According to ML-r²SCAN+rVV10, C18H14BrNO in P21 has an electron band mass of 6.5 mₑ.
At the ML-r²SCAN+rVV10 level, K9Ga25As20 in P-43m shows an electron band mass of 0.216 mₑ.
According to ML-r²SCAN+rVV10, Na2PTe2S in C2/m has an electron band mass of 0.41 mₑ.
At the ML-DFT-r2SCAN level, La6MgSn2S14 in P3 shows an electron band mass of 1.77 mₑ.
At the ML-r²SCAN+rVV10 level, B10H18I2O4Zr in C2/c shows an electron band mass of 8.5 mₑ.
According to ML-r²SCAN+rVV10, C9H19O4PSi in P21 has an electron band mass of 3.9 mₑ.
According to ML-DFT-r2SCAN, Na6O(PO4)Br in F-43m has an electron band mass of 0.45 mₑ.
At the ML-r²SCAN+rVV10 level, SrBi2O4 in C2/m shows an electron band mass of 0.57 mₑ.
According to ML-r²SCAN+rVV10, SbMoTe2Se2 in P-3m1 has an electron band mass of 0.43 mₑ.
At the ML-r²SCAN+rVV10 level, K2SrCdAs2 in Pmc21 shows an electron band mass of 0.122 mₑ.
At the ML-DFT-r2SCAN level, Cs3KRu2O8 in P-3m1 shows an electron band mass of 13.1 mₑ.
According to ML-r²SCAN+rVV10, KDy2Cl7 in Pnma has an electron band mass of 2.14 mₑ.
At the ML-r²SCAN+U+rVV10 level, Y16Mo15SbO48 in P-1 shows an electron band mass of 4.9 mₑ.
At the ML-r²SCAN+rVV10 level, Na6Mg10ScCu2Te16 in P1 shows an electron band mass of 3.6 mₑ.
At the ML-DFT-r2SCAN level, RbBaLuIrO6 in F-43m shows an electron band mass of 0.73 mₑ.
According to ML-HSE06 with spin-orbit coupling where it matters, over all directions, Cs4BiSb3 in P21 has an electron band mass of 0.74 mₑ.